ML-DFT-r2SCAN gives Pb2EuP2O8 in R-3m an in-plane electron effective mass m*ab of 0.66 m₀. ML-r²SCAN+rVV10 shifted to the HSE06 gap gives ZrSe6IF6 in C2/m a Δn(λ → ∞) of 0.88. ML-DFT-r2SCAN predicts that Hf2W3Zn in R-3m has a cohesive energy per atom of 6.44 eV/atom. ML-DFT-r2SCAN gives TmLa2O4Br in P4/mmm a specific heat cv at 298 K of 0.288 J g⁻¹ K⁻¹. ML-DFT-r2SCAN gives RbZrS2 in R-3m a C13 of 38 GPa. ML-DFT-r2SCAN predicts that Mn4AlSi3N8 in P1 has a resistivity × MFP, worst axis of 234 ×10⁻¹⁶ Ω m². ML-DFT-r2SCAN gives AlCaZr2 in P4mm a C66 of 35.8 GPa. ML-DFT-r2SCAN predicts that Sr3Al2SnGe in Imm2 has a C66 of 35.1 GPa. ML-DFT-r2SCAN predicts that CaIrAl6 in P4/mmm has a σ_abs/V for a small spherical nanoparticle in water at λ = 700–1350 nm of 6.07 μm²/μm³. ML-r²SCAN+rVV10 shifted to the HSE06 gap predicts that Ag2GeTe2 in P2_1/c has a direct absorption onset at α = 10 μm⁻¹ of 1.49 eV. ML-DFT-r2SCAN predicts that ScZrAuAs2 in P3m1 has an estimated E_gap with SO coupling of 0.00 eV. ML-DFT-r2SCAN gives NiFe2Pt in P4/mmm an ωp,min of 6.44 eV.